Machine-learning estimates for possibly hypothetical materials:

Calculations on the GeTe(11$\bar{2}$0) [R3m]/YScO$_{3}$(001) [Pnma] interface with ML-r²SCAN+rVV10 with HSE06 band edges yield a valence band offset ΔE$_{v}$ (positive if lower in YScO$_{3}$) of 3.3 eV.
With ML-r²SCAN+rVV10 with HSE06 band edges, we obtain for the Ga$_{2}$O$_{3}$(100) [C2/m]/Na$_{2}$HgO$_{2}$(110) [I4/mmm] interface a valence band offset ΔE$_{v}$ (positive if lower in Na$_{2}$HgO$_{2}$) of -0.8 eV.
With ML-r²SCAN+rVV10 with HSE06 band edges, we obtain for the ZnO(11$\bar{2}$0) [P6$_{3}$mc]/RbLuO$_{2}$(0001) [R$\bar{3}$m] interface a valence band offset ΔE$_{v}$ (positive if lower in RbLuO$_{2}$) of -2.0 eV.
With ML-r²SCAN+rVV10 with HSE06 band edges, we obtain for F-43m BeS(110) on Fd-3m Si(110) a valence band offset ΔE$_{v}$ (positive if lower in Si) of -2.2 eV.
With ML-r²SCAN+rVV10 with HSE06 band edges, we obtain for I41/amd BaCu2O2(100) on I-42d CuInSe2(110) a valence band offset ΔE$_{v}$ (positive if lower in CuInSe$_{2}$) of -0.4 eV.
With ML-r²SCAN+rVV10 with HSE06 band edges, we obtain for the MgO$_{2}$H$_{2}$(0001) [P$\bar{3}$m1]/YSF(0001) [P6$_{3}$/mmc] interface a valence band offset ΔE$_{v}$ (positive if lower in YSF) of -0.9 eV.
With ML-r²SCAN+rVV10 with HSE06 band edges, we obtain for the AlAs(110) [F$\bar{4}$3m]/HgCdTe$_{2}$(001) [P$\bar{4}$m2] [zincblende (100)] interface a valence band offset ΔE$_{v}$ (positive if lower in HgCdTe$_{2}$) of -0.5 eV.
Calculations on the BP(110) [F$\bar{4}$3m]/GaSe(0001) [P$\bar{6}$m2] interface with ML-r²SCAN+rVV10 with HSE06 band edges yield a valence band offset ΔE$_{v}$ (positive if lower in GaSe) of -0.4 eV.
With ML-r²SCAN+rVV10 with HSE06 band edges, we obtain for the GeSe(100) [Pnma]/BaSnO$_{3}$(110) [Pm$\bar{3}$m] interface a valence band offset ΔE$_{v}$ (positive if lower in BaSnO$_{3}$) of 2.7 eV.
Calculations on P42/mnm MgH2(110) on C2/c BiVO4(010) with ML-r²SCAN+rVV10 with HSE06 band edges yield a valence band offset ΔE$_{v}$ (positive if lower in BiVO$_{4}$) of 0.6 eV.
With ML-r²SCAN+rVV10 with HSE06 band edges, we obtain for the LaGaO$_{3}$(001) [Pnma]/LiCl(100) [Fm$\bar{3}$m] interface a valence band offset ΔE$_{v}$ (positive if lower in LiCl) of 0.2 eV.
With ML-r²SCAN+rVV10 with HSE06 band edges, we obtain for the KF(100) [Fm$\bar{3}$m]/TeO$_{2}$(100) [P4$_{1}$2$_{1}$2] interface a valence band offset ΔE$_{v}$ (positive if lower in TeO$_{2}$) of -1.7 eV.
With ML-r²SCAN+rVV10 with HSE06 band edges, we obtain for the SrZrO$_{3}$(100) [Pm$\bar{3}$m]/GaBO$_{3}$(10$\bar{1}$1) [R$\bar{3}$c] interface a valence band offset ΔE$_{v}$ (positive if lower in GaBO$_{3}$) of 1.6 eV.
With ML-r²SCAN+rVV10 with HSE06 band edges, we obtain for R-3m KTbS2(10-14) on R-3c Fe2O3(01-12), fit 2 (remark: 4f levels left out) a valence band offset ΔE$_{v}$ (positive if lower in Fe$_{2}$O$_{3}$) of 0.8 eV.
Calculations on the SrGd$_{2}$O$_{4}$(100) [Pnma]/BaZrO$_{3}$(100) [Pm$\bar{3}$m] interface with ML-r²SCAN+rVV10 with HSE06 band edges (remark: 4f levels left out) yield a valence band offset ΔE$_{v}$ (positive if lower in BaZrO$_{3}$) of 0.3 eV.
With ML-r²SCAN+rVV10 with HSE06 band edges, we obtain for the CdZnTe$_{2}$(001) [P$\bar{4}$m2] [zincblende (100)]/PdS$_{2}$(001) [Pbca] interface a valence band offset ΔE$_{v}$ (positive if lower in PdS$_{2}$) of 0.5 eV.
Calculations on the MoO$_{3}$(100) [Pnma]/MgSiN$_{2}$(010) [Pna2$_{1}$] interface with ML-r²SCAN+rVV10 with HSE06 band edges yield a valence band offset ΔE$_{v}$ (positive if lower in MgSiN$_{2}$) of -1.7 eV.
Calculations on the FeP$_{2}$(101) [Pnnm]/Rb$_{2}$HgO$_{2}$(001) [I4/mmm] interface with ML-r²SCAN+rVV10 with HSE06 band edges yield a valence band offset ΔE$_{v}$ (positive if lower in Rb$_{2}$HgO$_{2}$) of -0.1 eV.
Calculations on the KNdS$_{2}$(0001) [R$\bar{3}$m]/BaAgP(0001) [P6$_{3}$/mmc] interface with ML-r²SCAN+rVV10 with HSE06 band edges (remark: 4f levels left out) yield a valence band offset ΔE$_{v}$ (positive if lower in BaAgP) of -2.7 eV.
Calculations on P2/c YTaO4(010) on R-3m TlBiTe2(10-14) with ML-r²SCAN+rVV10 with HSE06 band edges yield a valence band offset ΔE$_{v}$ (positive if lower in TlBiTe$_{2}$) of -3.8 eV.
With ML-r²SCAN+rVV10 with HSE06 band edges, we obtain for the ZrO$_{2}$(110) [Fm$\bar{3}$m]/TlCl(110) [Pm$\bar{3}$m] interface a valence band offset ΔE$_{v}$ (positive if lower in TlCl) of -1.0 eV.
With ML-r²SCAN+rVV10 with HSE06 band edges, we obtain for the KCl(100) [Fm$\bar{3}$m]/SiO$_{2}$(110) [I$\bar{4}$2d] interface, lattice match 2 a valence band offset ΔE$_{v}$ (positive if lower in SiO$_{2}$) of 1.8 eV.
With ML-r²SCAN+rVV10 with HSE06 band edges, we obtain for the Bi$_{2}$In$_{4}$S$_{9}$(100) [P2$_{1}$/m]/CdTe(110) [F$\bar{4}$3m] interface a valence band offset ΔE$_{v}$ (positive if lower in CdTe) of -1.5 eV.
Calculations on Pnma Tl2BeF4(001) on F-43m ZnS(110) with ML-r²SCAN+rVV10 with HSE06 band edges yield a valence band offset ΔE$_{v}$ (positive if lower in ZnS) of -1.4 eV.